A fitted model's guesses for real and hypothetical materials (not first-principles results):

Compound	Space group	Theory	Static dielectric constant
CaFe3(CF3)4	#146	ML-r2SCAN+U and HSE06	4.75
Ca6TeMo3Se2O24	#62	ML-r2SCAN	10.1
Sr3CaSe4	P4/mmm	ML-r2SCAN and r2SCAN+rVV10	10.9
Ca2NdBiO6	#14	ML-r2SCAN	22.7